Please note that all values here are machine-learned estimates of the indicated method's results, not actual calculations or measurements. Some random noise has been added.

Within surrogate r2SCAN, the dopant segregation energy for a single Pt interstitial at the junction of Yb and Ge(111) (remark: an idealized interface) comes to -3.0 eV.
What does surrogate r2SCAN give for the bulk-to-interface transfer energy (dopant energy at the best interface site minus that in the semiconductor) of substitutional C at the interface between CuS2 (relaxed from COD 9000742) and Si(110) (remark: an idealized interface)? -0.3 eV.
When the V5Si3/Ge(001) interface with Si occupying one Ge site (remark: an idealized interface) is treated with surrogate r2SCAN, the dopant segregation energy is about -0.4 eV.
For the segregation energy (dopant energy at the best interface site minus that inside the semiconductor) of C at a site normally held by Si at the interface of Si(001) with an overlayer of Lu (remark: an idealized interface), surrogate r2SCAN yields -0.99 eV.
The surrogate r2SCAN minimum segregation energy (interface minus semiconductor interior, at the most favourable site) for interstitial Mo sitting between the VGe2 (CrSi2 type) film and the Si(111) surface (remark: an idealized interface) is -2.6 eV.
Surrogate r2SCAN | the TiCu2Al (relaxed from COD 1541231)/Si(111) heterointerface hosting N on the Si sublattice (remark: an idealized interface) | interface segregation energy (lowest-energy interface site minus semiconductor bulk site) | -3.32 eV
